Estimates for ideal, clean interfaces

* SrNbO$_{3}$(101)/ZrRh$_{3}$(100): estimated r2SCAN+rVV10 ideal work of separation 3.36 J/m2
* Ca(111)/VH$_{2}$(111): estimated r2SCAN+rVV10 ideal work of separation 1.56 J/m2
* Pm-3m SrHg(110) on Pm-3m CuAu3(111): estimated r2SCAN+rVV10 ideal work of separation 2.07 J/m2
* NbRh$_{3}$(110)/Hf(10-11): estimated r2SCAN+rVV10 ideal work of separation 5.39 J/m2
* P-3m1 SnSe2(0001) on I41/amd LuPO4(100): estimated r2SCAN+rVV10 ideal work of separation 0.26 J/m2
* Ga(010) in contact with orthorhombic perovskite-type LaInO$_{3}$(100): estimated r2SCAN+rVV10 (remark: this method failed a lab check: a work of adhesion's change between two substrates) ideal work of separation 1.47 J/m2
* CoAl(110) in contact with scheelite-type CaWO$_{4}$(112): estimated r2SCAN+rVV10 (remark: this method failed a lab check: a work of adhesion's change between two substrates) ideal work of separation 0.78 J/m2
* Ti$_{3}$SiC$_{2}$(0001)/NbRh$_{3}$(111): estimated r2SCAN+rVV10 ideal work of separation 5.12 J/m2
* Y(0001) in contact with olivine-type BeAl$_{2}$O$_{4}$(101): estimated r2SCAN+rVV10 (remark: this method failed a lab check: a work of adhesion's change between two substrates) ideal work of separation 2.16 J/m2
* VH$_{2}$(111)/HfTe$_{5}$(010): estimated r2SCAN+rVV10 ideal work of separation 0.49 J/m2
* HoMg(100)/Nb$_{5}$Ge$_{3}$(110): estimated r2SCAN+rVV10 ideal work of separation 3.17 J/m2
* LaOS(110)/CaSO$_{4}$(100): estimated r2SCAN+rVV10 ideal work of separation 0.8 J/m2
* VP(10-10)/Co$_{2}$Al$_{9}$(001): estimated r2SCAN+rVV10 ideal work of separation 2.94 J/m2
* Ru(0001)/PdCoO$_{2}$(0001): estimated r2SCAN+rVV10 ideal work of separation 5.39 J/m2
* Fe(110) in contact with orthorhombic perovskite-type LaInO$_{3}$(001): estimated r2SCAN+rVV10 (remark: this method failed a lab check: a work of adhesion's change between two substrates) ideal work of separation 2.15 J/m2
* TiSi(001)/LiTl(100): estimated r2SCAN+rVV10 ideal work of separation 1.61 J/m2
* NbPd$_{3}$(001)/TaC(100): estimated r2SCAN+rVV10 ideal work of separation 3.31 J/m2
* P4/nmm PbClF(001) on Pm-3m BaZrO3(100): estimated r2SCAN+rVV10 ideal work of separation 0.79 J/m2
* TmAu(111)/Pt$_{2}$B(0001): estimated r2SCAN+rVV10 ideal work of separation 3.6 J/m2
* FePt(101)/SnTe(110): estimated r2SCAN+rVV10 (remark: this method failed a lab check: work of separation) ideal work of separation 1.5 J/m2
* Fm-3m BaS(100) on Pm-3m KZnF3(100): estimated r2SCAN+rVV10 ideal work of separation 0.76 J/m2
* Co$_{2}$MnGa(110)/Rb$_{2}$PbCl$_{6}$(110): estimated r2SCAN+rVV10 (remark: this method failed a lab check: work of separation) ideal work of separation 1.6 J/m2
* K(111)/Si(111): estimated r2SCAN+rVV10 (remark: this method failed a lab check: work of separation) ideal work of separation 1.37 J/m2
* triclinic HfZrO$_{4}$(101) [baddeleyite (-101)]/TlErS$_{2}$(0001): estimated r2SCAN+rVV10 ideal work of separation 0.31 J/m2